Surrogate-model predictions

* θ-Al2O3, Ta on Al's site next to interstitial C: surrogate HSE06 binding energy (positive if they attract) (Ta_Al(+2) + C_i(+1) → Ta_Al–C_i(+3)) -1.05 eV
* InGaZnO4 (space group P2/m), complex of the W-on-Zn substitution and K at a site normally held by Ga at nearest-neighbour separation, an ordered alloy: estimated HSE06 pair binding energy for a Fermi level at the valence band's top -0.25 eV
* 3C-SiC, B-on-C substitution and the Fe_i defect on neighbouring sites: estimated HSE06 binding energy with the Fermi level at mid-gap 1.34 eV
* polar orthorhombic HfO2, nearest-neighbour pair of S on the O sublattice and one Mo atom in place of a host Hf atom: ML-predicted HSE06 binding energy (positive if they attract) (Fermi level at the host's own trapped hole's level) -2.17 eV
* α-GaN, Ge on Ga's site next to Nb on Ga's site: ML-predicted HSE06 binding energy for all-neutral constituents 0.08 eV